In place of calculations or measurements, all entries below give a machine-learned model's estimate of what the named method would yield. Some random noise has been added.

[estimated r2SCAN] The segregation energy (best interface site versus semiconductor bulk, negative values favour pile-up) for Ga substituting for Si located at the SiGe(001)/TiGe2 boundary (remark: an idealized interface) is about -0.2 eV.
The short answer is that the estimated r2SCAN dopant segregation energy for an interstitial Zn atom at the junction of Sr and Si(111) (remark: an idealized interface) is -2.5 eV.
For the P_Si substitutional defect at the interface that Si(110) forms with LaGe (remark: an idealized interface), estimated r2SCAN gives the segregation energy per dopant atom as -1.4 eV.
Note that the estimated r2SCAN segregation energy (dopant energy at the best interface site minus that inside the semiconductor) for N at a site normally held by Si sitting between the AuSn film and the Si(110) surface (remark: an idealized interface) is about -2.3 eV.
For an interface between Mo (bcc) and SiGe(110) containing Sb at a site normally held by Si (remark: an idealized interface), estimated r2SCAN gives the interface segregation energy (referenced to the dopant inside the semiconductor, negative if the best interface site attracts it) as -1.07 eV.
If you need the interface segregation energy for an interface between ScGe and Si(001) containing the Ge_Si substitutional defect (remark: an idealized interface), estimated r2SCAN gives -0.25 eV.
For one Mn atom in an interstitial position at the interface that Si(111) forms with Pt2Sn3 (remark: an idealized interface), the dopant segregation energy at the estimated r2SCAN level of theory is -1.78 eV.
For the dopant segregation energy (positive if the dopant prefers the semiconductor interior to every interface site) of interstitial Pt in the interfacial region of ZrSi/Ge(001) (remark: an idealized interface), estimated r2SCAN yields about -2.48 eV.
The estimated r2SCAN dopant segregation energy (best interface site relative to the semiconductor interior, negative if the interface is preferred) for the Sn-on-Si substitution at an interface site in the Ni3Ge (Cu3Au type)/Si(111) stack (remark: an idealized interface) is about -0.68 eV.
Property: bulk-to-interface segregation energy; system: an interstitial Mn atom at the junction of Sb and Si(111) (remark: an idealized interface); estimated r2SCAN value: about -0.9 eV.
At the estimated r2SCAN level, the solute segregation energy (energy with the dopant at its preferred interface site less that with it in the semiconductor) for Si substituting for Ge at the buried interface of TiGe2-covered Ge(111) (remark: an idealized interface) is -0.39 eV.
